Surrogate-model predictions

InGaZnO4 (P2/m), complex of substitutional B on the Ga site and a single W atom replacing Ga at nearest-neighbour separation, an ordered alloy / ML-HSE06 / energy lowering upon pairing, B_Ga(0) + W_Ga(+1) → B_Ga–W_Ga(+1): 0.25 eV
rock-salt MgO, C on the O sublattice as a nearest neighbour of substitutional Al on the Mg site / ML-predicted HSE06 / energy lowering upon pairing, Al_Mg(+1) + C_O(+2) → Al_Mg–C_O(+3): -0.29 eV
β-Ga2O3, Ta replacing a Ga atom next to a Ti atom occupying a Ga site / estimated HSE06 / binding energy at E_F = the conduction band's bottom: 0.08 eV
diamond, nearest-neighbour configuration of a single In atom replacing C and interstitial H / ML-HSE06 / binding energy of the pair in charge state +1: 1.98 eV
wurtzite AlN (P63mc), Al at a site normally held by N directly beside Zr substituting for Al / estimated HSE06 / binding energy for Al_N(+1) + Zr_Al(+1) → Al_N–Zr_Al(+2): 0.5 eV
h-BN (P63/mmc), interstitial Ni next to interstitial vanadium (V, which isn't a vacancy) / estimated hybrid DFT (HSE06) / binding energy (positive if they attract) (Ni_i(+1) + vanadium_i(+2) → Ni_i–vanadium_i(+3)): -1.16 eV
alpha-alumina (R-3c, No. 167), complex formed by substitutional Hf on the Al site and interstitial vanadium / surrogate HSE06 / binding energy (positive if they attract) (Hf_Al(-1) + vanadium_i(-1) → Hf_Al–vanadium_i(-2)): 1.93 eV
sinoite (Si2N2O), Si on N's site next to interstitial Ni / estimated HSE06 / binding energy evaluated at mid-gap: 1.05 eV